A fitted model's guesses (not calculations)

With ML-r2SCAN with HSE06 band edges, we obtain for Li substituting for Be in AsBe₂Ge₂P₃ (space group C2, monoclinic) (optimal growth conditions for forming the defect) (remark: further charges may be stable) a formation energy with Fermi level in mid gap of 1.0 eV.
Calculations on paired As-on-Nb and Nb-on-As antisites in AsAuNb₂ (space group P6₃/mmc, hexagonal) (charge: 0) with ML-r2SCAN yield an energy to exchange two nearby atoms of 4.2 eV.
Calculations on TiAl(101) in contact with ZrSiO₄(100) (zircon structure) with ML-r2SCAN+rVV10 with HSE06 band edges yield an electron barrier of 1.7 eV.
With ML-HSE06, we obtain for CoFeO₆U (space group P4₂nm, tetragonal) an electronic permittivity of 5.9.
With ML-r2SCAN+rVV10, we obtain for amorphous In57Al25Ga18 oxide (remark: a learned potential made the glass) a Young's modulus of 115 GPa.
Calculations on BaMgO₂ (space group P3₁21, trigonal) with ML-HSE06 yield a predicted band gap of 4.8 eV.
Calculations on the (-112) surface of Ba2InB3Te4Se4 (space group P-1) (from the bulk band edges) with ML-r2SCAN+rVV10 yield an ionization potential of 5.3 eV.
With ML-HSE06, we obtain for P on Nd's site in NdP3O9 (space group P21/m) (remark: further charges may be stable; 4f levels left out) a transition level above valence band (+1/0) of 1.7 eV.
Calculations on amorphous Si47Al43Ca10 oxynitride with 8% N with ML-r2SCAN+rVV10 (remark: a learned potential made the glass) yield a formation energy of -2.9 eV/atom.
With ML-r2SCAN and HSE06, we obtain for La3AsO6 (space group Cmc21) a static dielectric constant of 16.
With ML-r2SCAN, we obtain for a-Co₆₂Ta₁₄Sn₁₃P₁₁ (at.%) (remark: a learned potential made the glass; the modulus is about 15% above a fully relaxed glass's) a Young's modulus of 139 GPa.
Calculations on Ga₃O₆Ti (space group Cmcm, orthorhombic) with ML-HSE06 yield an electronic permittivity of 3.8.
Calculations on C₁₄H₁₁N₂O₁₁Y (space group P-1, triclinic) with ML-r2SCAN+rVV10 yield a bulk modulus of 29 GPa.
Calculations on melt-quenched amorphous Hf₀.₆₆Al₀.₃₄O₁.₂₈₆N₀.₃₆₃ with ML-r2SCAN+rVV10 (remark: a learned potential made the glass) yield a Young's modulus of 162 GPa.
With ML-r2SCAN, we obtain for the (001) surface of Ca2GdNbO6 (space group P21/c) an ionization potential of 5.2 eV.
With ML-HSE06, we obtain for AgLaMgTe₃ (space group P2₁/m, monoclinic) an electronic permittivity of 9.
Calculations on O diffusion via vacancies in GdO₃Y (space group Pm-3m, cubic) (ion charge: -2, path: the easiest) with ML-HSE06 on a learned potential's paths yield a migration barrier of 0.5 eV.
With ML-r2SCAN, we obtain for Ir₂TaV (space group P4/mmm, tetragonal) a predicted band gap of 0.0 eV.
Calculations on Nb on Zr's site in ZrO2 (space group Pca21) with ML-HSE06 (remark: further charges may be stable) yield a transition level above valence band (0/-1) of 4.3 eV.
With ML-r2SCAN+rVV10, we obtain for Al(111)/1L MoSSe (S side down) a unrelaxed work of separation of 0.5 J/m².
Calculations on BaHf0.75Ti0.25O3/LaAlO3 on Ba0.5Sr0.5TiO3(001) with an ML model of a dielectric-dependent hybrid + SOC (remark: this method failed a lab check) yield an electron barrier from the first layer into the second of 1.1 eV.
Calculations on Lu₃Pd deposited on a-Al₂O₃ with ML-r2SCAN (remark: a learned potential made the glass) yield a unrelaxed work of separation of 3.9 J/m².
Calculations on O₅ScYZr (space group C2/c, monoclinic) with ML-r2SCAN yield a mean lattice thermal conductivity with one isotope of each element at 300 K by the Boltzmann equation in r2SCAN of 4 W/(m K).
Calculations on Ag₂In₂MnY₅ (space group P4/mmm, tetragonal) with ML-r2SCAN yield a predicted band gap of 0.0 eV.